Surrogate-model predictions

With ML-predicted HSE06, we obtain for N on O's site next to Sn on Hf's site in monoclinic HfO2 a pair binding energy (N_O(+2) + Sn_Hf(0) → N_O–Sn_Hf(+2)) of 0.39 eV.

With ML-predicted HSE06, we obtain for C on Ga's site next to Hf on Ga's site in β-Ga2O3 a binding energy (Fermi level at the host's own trapped hole's level) of -0.13 eV.